A machine-learned model estimated all of the following values to approximate the stated functional; they are not calculations or measurements. Some random noise has been added.

If you need the bulk-to-interface segregation energy for the beryllium-on-Si substitution at the interface between Rh2Si and Si (110) (remark: an idealized interface), ML-r²SCAN gives -2.4 eV.
At the ML-r²SCAN level, the segregation energy (minimum dopant energy over interface sites minus its energy within the semiconductor) for a single zirconium interstitial at the interface between Pb and Si (110) (remark: an idealized interface) is about -1.86 eV.
For the best-site segregation energy of a single beryllium atom replacing Ge located at the Ge (111)/Ti2Pd (relaxed from COD 1522585) boundary (remark: an idealized interface), ML-r²SCAN yields -1.0 eV.
Property: solute segregation energy (energy with the dopant at its preferred interface site less that with it in the semiconductor); system: an extra tantalum atom between lattice sites at the Y5Ge3/Ge (111) interface (remark: an idealized interface); ML-r²SCAN value: about -3.56 eV.
In ML-r²SCAN, the dopant segregation energy associated with interstitial chlorine at the Rh2Si/Si (110) interface (remark: an idealized interface) is -3.1 eV.
According to ML-r²SCAN, the minimum segregation energy (interface minus semiconductor interior, at the most favourable site) for indium occupying one Si site placed at the Pt-on-Si (100) interface (remark: an idealized interface) equals about -1.5 eV.
ML-r²SCAN puts the interfacial dopant segregation energy for the vanadium interstitial sitting between the NiAs (NiAs type) film and the Ge (100) surface (remark: an idealized interface) at -3.3 eV.
